Estimates, from a fitted model

Columns: ML-estimated formation enthalpy [eV/atom]; ML-estimated volume per atom [Å³]; ML-estimated Debye θ [kelvin]; ML-estimated room-temperature thermal conductivity [W/mK]
Zn3Al2F12 | -3.21 11.22 460 3.9
TiAl4C4 | -0.42 11.14 780 12
PtI2 (#164) | -0.17 32.0 120 2.5
Ta2As | -0.46 16.88 310 9
Pd5Pt | -0.02 14.82 270 59
NaSbO4 | -1.29 13.47 350 3.0
Sr0.5Nb0.08Ta0.92O3 | -3.22 13.14 420 2.2
Li3Ge5 | -0.22 17.79 350 5.6